Predictions of a model fitted to DFT for materials that may not exist.

At the ML-r2SCAN meta-GGA level, Cs2RbEuF6 (Fm-3m) shows a saturation magnetization of 0.302 T.